Formula, Symmetry, Method, Maximum plasma frequency [eV]
KEu4F10, I4/mmm, ML-r2SCAN meta-GGA, 0.5
strontium iridium silver germanide (Sr2Ir4AgGe3), P-4m2, ML-r2SCAN meta-GGA, 3.5
Co6Ni5Rh, P6/mmm, ML-r2SCAN meta-GGA, 5.7
MnCoZnW, I-42m, ML-r2SCAN meta-GGA, 3.4
Hf2Mg2Ga3Co3Sn3P2, C2/m, ML-r2SCAN meta-GGA, 3.6
yttrium indium germanide (Y5InGe2), I4/mcm, ML-r2SCAN meta-GGA, 1.7
platinum selenide (Pt2Se3), C2/c, ML-r2SCAN meta-GGA, 2.7
hafnium titanium gallium nitride (Hf2TiGaN), Cmcm, ML-r2SCAN meta-GGA, 5.3